Estimated by a model fitted to DFT

{"compound": "diamond cubic Si", "system": "interstitial Cl directly beside one Pt atom in place of a host Si atom", "method": "ML-HSE06", "binding energy (positive if they attract) (Pt_Si(0) + Cl_i(+1) → Pt_Si–Cl_i(+1)) [eV]": 0.96}
{"compound": "rutile GeO2", "system": "interstitial vanadium diffusion, q = +3", "method": "surrogate r2SCAN", "migration barrier [eV]": 1.04}
{"compound": "cubic BAs", "space_group": "F-43m", "system": "S_As-Cu_i pair", "method": "ML-estimated HSE06", "binding energy (positive if they attract) (S_As(+1) + Cu_i(-1) → S_As–Cu_i(0)) [eV]": 1.33}
{"compound": "zinc-blende AlAs", "system": "O_i carrying total charge -2", "method": "ML-estimated HSE06", "migration barrier [eV]": 2.09}
{"compound": "bulk 2H-MoS2", "system": "Ga(i) in the +3 charge state", "method": "ML-estimated r2SCAN", "hopping barrier for long-range diffusion [eV]": 1.08}
{"compound": "cubic diamond (carbon)", "system": "complex of interstitial vanadium and interstitial Cr", "method": "ML-DFT-HSE06", "complex binding energy for (Crᵢ-vanadiumᵢ) (q = +1) from Crᵢ (q = +1) + vanadiumᵢ (q = 0) (> 0 is attractive) [eV]": 3.12}
{"compound": "litharge-type SnO", "system": "Br(i) carrying total charge +1", "method": "ML-r2SCAN", "migration enthalpy [eV]": 0.75}
{"compound": "monoclinic ZrO2", "space_group": "P21/c", "system": "W atom occupying a Zr site next to a N_i interstitial", "method": "ML-estimated HSE06", "neutral binding energy [eV]": 2.14}
{"compound": "2H-WSe2", "system": "Fe on W's site next to Li on W's site", "method": "ML-estimated HSE06", "binding energy of the pair in charge state -3 [eV]": 0.13}
{"compound": "m-HfO2", "system": "nearest-neighbour pair of an interstitial Fe atom and the Sn_Hf substitutional defect", "method": "ML-predicted HSE06", "binding energy (positive if they attract) (Sn_Hf(0) + Fe_i(+4) → Sn_Hf–Fe_i(+4)) [eV]": 0.23}
{"compound": "zircon, ZrSiO4", "system": "C on Si's site next to Zn on Zr's site", "method": "ML-HSE06", "remark": "shallow levels aren't counted", "+1/0 level, VBM-referenced [eV]": 0.61}
{"compound": "rutile SnO2", "system": "Zn on the Sn sublattice directly beside C at a site normally held by O", "method": "ML-HSE06", "remark": "shallow levels aren't counted", "transition level above valence band (+5/+4) [eV]": 0.54}